{"formula": "Pnma SrSnO3(010) on R-3m RbHoSe2(0001)", "xc": "ML-r²SCAN+rVV10 with HSE06 band edges", "remark": "4f levels left out", "valence-band offset (SrSnO3 minus RbHoSe2) [eV]": -3.0}
{"formula": "Fm-3m Cs2SnCl6(111) on P4mm BaTiO3(110)", "xc": "ML-r²SCAN+rVV10 with HSE06 band edges", "valence-band offset (Cs2SnCl6 minus BaTiO3) [eV]": -1.7}